Estimated by a model fitted to DFT

Q: What does ML-predicted r2SCAN+rVV10 give for C2/m Pt3Si(110) on P3121 GaPO4(0001) (remark: this method failed a lab check: work of separation)?
A: The separation work is 1.81 J m⁻².

Task: estimate the ML-predicted r2SCAN+rVV10 result for B2 PrMg(111)/trigonal Sc₂C(0001).
Answer: separation work 1.89 J m⁻²

Task: estimate the ML-predicted r2SCAN+rVV10 result for monoclinic Cu₂GeS₃(010)/zinc-blende AlSb(110).
Answer: separation work 0.76 J m⁻²

Task: estimate the ML-predicted r2SCAN+rVV10 result for hexagonal Dy(0001)/monoclinic TaSb₂(20-1).
Answer: separation work 2.52 J m⁻²

Task: estimate the ML-predicted r2SCAN+rVV10 result for monoclinic CoGe(100)/orthorhombic CoGe₂(111).
Answer: separation work 2.44 J m⁻²

Q: What does ML-predicted r2SCAN+rVV10 give for TiAl(101) on RuSi(110) (caesium chloride structure) (remark: this method has passed no lab check, and failed one on pairs that react)?
A: The ideal work of separation (W_sep) is 3.67 J m⁻².

Q: What does ML-predicted r2SCAN+rVV10 give for Pm-3m LaPb3(100) on Ibam SiS2(110) (remark: this method failed a lab check: work of separation)?
A: The separation work is 0.46 J m⁻².

Task: estimate the ML-predicted r2SCAN+rVV10 result for Cd(0001) bonded to TiSi-terminated Ti₅Si₃(0001) (remark: this method has passed no lab check, and failed one on pairs that react).
Answer: ideal work of separation (W_sep) 1.78 J m⁻²

Q: What does ML-predicted r2SCAN+rVV10 give for Ce(111) bonded to ZrSi(111) (remark: this method has passed no lab check, and failed one on pairs that react)?
A: The ideal work of separation (W_sep) is 2.61 J m⁻².

Q: What does ML-predicted r2SCAN+rVV10 give for rhombohedral Pt₂Te₃(0001)/rock-salt LiF(100) (remark: this method failed a lab check: work of separation)?
A: The separation work is 0.2 J m⁻².

Q: What does ML-predicted r2SCAN+rVV10 give for trigonal CaSb₂O₆(10-12)/orthorhombic Rb₂PtS₂(001)?
A: The separation work is 0.75 J m⁻².

Q: What does ML-predicted r2SCAN+rVV10 give for P-3m1 Ti2O(0001) on P63/mcm Hf5Ge3(10-10)?
A: The separation work is 4.16 J m⁻².